Machine-learning estimates, not calculations

| compound | theory | remark | work of separation [J/m²] |
|---|---|---|---|
| bcc Nb(110)/1T-PdTe₂(0001) | ML-estimated r2SCAN+rVV10 | - | 2.5 |
| P213 CoSi(100) on F-43m ZnTe(100) | ML-estimated r2SCAN+rVV10 | this method failed a lab check: work of separation | 1.34 |
| C2/c V2Se9(110) on R-3m LaCuO2(01-12) | ML-estimated r2SCAN+rVV10 | - | 0.52 |
| Fdd2 PtF4(100) on R-3m Bi2Se3(0001) | ML-estimated r2SCAN+rVV10 | - | 0.43 |
| F-43m GaN(111)B on P42/nmc HfO2(101) | ML-estimated r2SCAN+rVV10 | - | 2.8 |
| I4/m Nb4N5(001) on Pnnm RuSb2(101) | ML-estimated r2SCAN+rVV10 | this method failed a lab check: work of separation | 1.55 |
| CoAl(110) on cubic perovskite-structured KMgF₃(110) | ML-estimated r2SCAN+rVV10 | this method failed a lab check: a work of adhesion's change between two substrates | 0.55 |
| rutile IrO₂(110)/hexagonal TaB₂(0001) | ML-estimated r2SCAN+rVV10 | - | 4.64 |
| P63/mmc Tb(10-11) on Pm-3m RuAl(111) | ML-estimated r2SCAN+rVV10 | - | 4.41 |
| hexagonal Ni₃N(101̄1)/hexagonal TaB₂(101̄1) | ML-estimated r2SCAN+rVV10 | - | 4.61 |
| β-Mg₂V₂O₇(001)/zinc-blende ZnTe(110) | ML-estimated r2SCAN+rVV10 | - | 0.29 |
| CaCu5-type ThIr₅(101̄0)/cubic LaZn(110) | ML-estimated r2SCAN+rVV10 | - | 4.1 |
| Pnma Co2Si(101) on P63mc InN(10-10) | ML-estimated r2SCAN+rVV10 | this method failed a lab check: work of separation | 2.74 |
| P63/mmc Mg(10-10) on R-3m B(01-12) | ML-estimated r2SCAN+rVV10 | this method failed a lab check: work of separation | 2.71 |
| F-43m ZnS(111)B on F-43m AlP(111)B | ML-estimated r2SCAN+rVV10 | - | 0.52 |
| Pbcn W2C(101) on Pnma PtSi(100) | ML-estimated r2SCAN+rVV10 | - | 4.22 |